{"compound": "Td-WTe2/HfS2 monolayer contact", "method": "ML-r²SCAN+rVV10", "unrelaxed work of separation [J/m²]": 0.3}
{"compound": "Re(10-10)/WSi2N4 monolayer contact", "method": "ML-r²SCAN+rVV10", "unrelaxed work of separation [J/m²]": 0.5}
{"compound": "RuO2(110)/α-In2Se3 monolayer (tetrahedral In down) contact", "method": "ML-r²SCAN+rVV10", "unrelaxed work of separation [J/m²]": 0.4}
{"compound": "monolayer SnS on Ga(010)", "method": "ML-r²SCAN+rVV10", "unrelaxed work of separation [J/m²]": 1.0}
{"compound": "Sb(0001)/HfS2 monolayer contact", "method": "ML-r²SCAN+rVV10", "unrelaxed work of separation [J/m²]": 0.3}
{"compound": "Cd(0001)/SnSe monolayer contact", "method": "ML-r²SCAN+rVV10", "unrelaxed work of separation [J/m²]": 0.6}
{"compound": "monolayer HfSe2 on IrTe2", "method": "ML-r²SCAN+rVV10", "unrelaxed work of separation [J/m²]": 0.3}
{"compound": "Zn(0001)/Sb2Te3 monolayer contact", "method": "ML-r²SCAN+rVV10", "unrelaxed work of separation [J/m²]": 0.5}
{"compound": "RhTe2/GaTe monolayer contact", "method": "ML-r²SCAN+rVV10", "unrelaxed work of separation [J/m²]": 0.3}
{"compound": "Nb2CS2/PbI2 monolayer contact", "method": "ML-r²SCAN+rVV10", "unrelaxed work of separation [J/m²]": 0.2}
{"compound": "Cu(100)/HfSe2 monolayer contact", "method": "ML-r²SCAN+rVV10", "unrelaxed work of separation [J/m²]": 0.9}
{"compound": "Pd(100)/α-In2Se3 monolayer (tetrahedral In down) contact", "method": "ML-r²SCAN+rVV10", "unrelaxed work of separation [J/m²]": 1.8}
{"compound": "RuAl(110)/h-BN monolayer contact", "method": "ML-r²SCAN+rVV10", "unrelaxed work of separation [J/m²]": 0.4}
{"compound": "Rh(111)/GeS monolayer contact", "method": "ML-r²SCAN+rVV10", "unrelaxed work of separation [J/m²]": 2.5}
{"compound": "monolayer α-In2Se3 (octahedral In down) on CoSi2(110)", "method": "ML-r²SCAN+rVV10", "unrelaxed work of separation [J/m²]": 2.0}
{"compound": "Au(100)/ZrSe2 monolayer contact", "method": "ML-r²SCAN+rVV10", "unrelaxed work of separation [J/m²]": 0.7}
{"compound": "monolayer MoTe2 on NiSi2(111)", "method": "ML-r²SCAN+rVV10", "unrelaxed work of separation [J/m²]": 0.4}
{"compound": "ZrSiSe/WS2 monolayer contact", "method": "ML-r²SCAN+rVV10", "unrelaxed work of separation [J/m²]": 0.3}
{"compound": "Zn(10-10)/PtS2 monolayer contact", "method": "ML-r²SCAN+rVV10", "unrelaxed work of separation [J/m²]": 0.5}
{"compound": "Al(111)/Bi2Se3 monolayer contact", "method": "ML-r²SCAN+rVV10", "unrelaxed work of separation [J/m²]": 0.5}
{"compound": "HfSiS/h-BN monolayer contact", "method": "ML-r²SCAN+rVV10", "unrelaxed work of separation [J/m²]": 0.3}
{"compound": "monolayer PtSe2 on NbS2", "method": "ML-r²SCAN+rVV10", "unrelaxed work of separation [J/m²]": 0.3}
{"compound": "RuO2(110)/SnSe monolayer contact", "method": "ML-r²SCAN+rVV10", "unrelaxed work of separation [J/m²]": 1.8}
{"compound": "monolayer α-In2Se3 (octahedral In down) on NbC(100)", "method": "ML-r²SCAN+rVV10", "unrelaxed work of separation [J/m²]": 0.9}
{"compound": "NiSi2(110)/WSSe monolayer (S side down) contact", "method": "ML-r²SCAN+rVV10", "unrelaxed work of separation [J/m²]": 0.4}
{"compound": "Ir(110)/InSe monolayer contact", "method": "ML-r²SCAN+rVV10", "unrelaxed work of separation [J/m²]": 2.1}
{"compound": "TaSe2/HfSe2 monolayer contact", "method": "ML-r²SCAN+rVV10", "unrelaxed work of separation [J/m²]": 0.3}
{"compound": "Mg(0001)/h-BN monolayer contact", "method": "ML-r²SCAN+rVV10", "unrelaxed work of separation [J/m²]": 0.2}
{"compound": "Td-WTe2/Sb2Te3 monolayer contact", "method": "ML-r²SCAN+rVV10", "unrelaxed work of separation [J/m²]": 0.3}
{"compound": "PdTe2/MoSSe monolayer (S side down) contact", "method": "ML-r²SCAN+rVV10", "unrelaxed work of separation [J/m²]": 0.3}
{"compound": "TiC(100)/MoSi2N4 monolayer contact", "method": "ML-r²SCAN+rVV10", "unrelaxed work of separation [J/m²]": 0.4}
{"compound": "Au(110)/antimonene monolayer contact", "method": "ML-r²SCAN+rVV10", "unrelaxed work of separation [J/m²]": 1.1}